Calculated results with some random noise added

## MgO in #225, Al substituting for Mg complexed with Ga substituting for Mg
approximate HSE06 results
complex binding energy for (Al_Mg-Ga_Mg)^{2+} formed from Al_Mg^{1+} + Ga_Mg^{1+} (positive = bound): -0.44 eV

## GaSb in #216, Ga-vacancy-assisted migration of Ga-site Zn, zinc-blende, q=-4
approximate r2SCAN results
remark: The guest and the vacancy have formal charges of one sign, so they may repel, and be kept together only by the definition
barrier to long-range migration in three dimensions: 1.51 eV